Surrogate-model predictions

[surrogate HSE06] WSe2 in P63/mmc, Fe migration by the interstitial mechanism, bulk 2H, charge +3: migration barrier = 1.1 eV
[ML-predicted HSE06] rutile SnO2, nearest-neighbour configuration of Fe substituting for Sn and the Hf_Sn substitutional defect: E_B (neutral) = 0.17 eV
[surrogate HSE06] α-Al2O3, Be on the Al site paired with K replacing an Al atom: binding energy (positive if they attract) (between neutral defects) = 1.77 eV
[ML-HSE06] 2H-WS2 in P63/mmc, Co_i defect paired with a single Mo atom replacing W at nearest-neighbour distance: pair binding energy at total charge 0 = -0.05 eV
[ML-HSE06] β-Si3N4, N vacancy next to an O interstitial: binding energy with pair and constituents neutral = 3.62 eV
[ML-HSE06] orthorhombic Si2N2O, complex of P in place of one Si atom and an Y atom occupying a Si site: binding energy of the pair in charge state -4 = -1.07 eV
[estimated HSE06] wurtzite AlN, nearest-neighbour pair of Nb on the Al sublattice and the Mg-on-Al substitution: binding energy with the Fermi level at the valence band's top = 0.45 eV
[ML-HSE06] 4H-SiC, complex of a carbon interstitial and interstitial manganese: stabilization energy of the pair in C_i(-1) + Mn_i(0) → C_i–Mn_i(-1) = 2.77 eV
[ML-predicted HSE06] monoclinic ZrO2 in P21/c, complex of niobium in place of one zirconium atom and a Na_i interstitial: binding energy, neutral complex from neutral partners = 1.15 eV
[surrogate r2SCAN] ZnS in F-43m, vacancy-mediated nitrogen diffusion, zinc-blende, on S's site, paired with a vacancy of S, charge -1: long-range migration barrier = 2.66 eV
[ML-predicted HSE06] zircon (ZrSiO4), C-on-O substitution and Ti substituting for Zr on neighbouring sites (remark: shallow levels aren't counted): position of the +6/+4 level above the VBM = 1.58 eV
[ML-DFT-HSE06] germanium-I, interstitial vanadium atom neighboring a substitutional Al atom: complex binding energy (energy cost of separating the pair) for Fermi level at the valence band maximum = 0.85 eV
[surrogate HSE06] monoclinic HfO2, Br on O's site next to F on O's site: fixed-charge binding energy for Br_O(+3) + F_O(+1) → Br_O–F_O(+4) = -0.46 eV
[estimated HSE06] diamond, complex of S in place of one C atom and interstitial Cr (remark: shallow levels aren't counted): (0/-1) level measured from the valence band maximum = 4.8 eV
[estimated HSE06] monoclinic Ga2O3, I substituting for O paired with a P atom occupying a Ga site (remark: shallow levels aren't counted): depth of the +3/+1 level below the CBM = 1.28 eV
[surrogate HSE06] bulk 2H-MoS2, Al on Mo's site next to N on S's site: binding energy associated with Al_Mo(-1) + N_S(-1) → Al_Mo–N_S(-2) = -0.07 eV
[ML-estimated HSE06] C-type Y2O3, nearest-neighbor pair of a Be_i interstitial and zirconium on the yttrium site: binding energy (attraction positive) for Zr_Y(+1) + Be_i(+2) → Zr_Y–Be_i(+3) = -0.31 eV
[estimated HSE06] quartz-type GeO2, In on Ge's site next to Ti on Ge's site: complex binding energy with E_F at the conduction band's bottom = 0.01 eV
[estimated HSE06] HfZrO4 in Pc, Mn substituting for Hf paired with interstitial H, an ordered alloy: binding energy for Mn_Hf(+2) + H_i(+1) → Mn_Hf–H_i(+3) = -0.02 eV
[ML-predicted HSE06] wurtzite BeO in P63mc, S_O-V_O complex: binding energy of the complex formed via S_O(0) + v_O(-2) → S_O–v_O(-2) = 1.22 eV
[surrogate HSE06] hexagonal La2O3, nearest-neighbor pair of Mg in place of one La atom and Lu on the La site: complex binding energy, Lu_La(0) + Mg_La(+1) → Lu_La–Mg_La(+1) = 0.32 eV
[surrogate r2SCAN] ZnSe, mobile interstitial P carrying total charge +5, zinc-blende: migration barrier = 2.2 eV
[ML-estimated HSE06] wurtzite GaN, single Y atom replacing Ga adjacent to the Co_i defect: binding energy of the complex formed via Y_Ga(0) + Co_i(+2) → Y_Ga–Co_i(+2) = 0.22 eV
[surrogate HSE06] α-quartz SiO2, complex of interstitial O and one Sb atom in place of a host Si atom at nearest-neighbour separation: binding energy (positive if they attract) (Sb_Si(+1) + O_i(-2) → Sb_Si–O_i(-1)) = 3.92 eV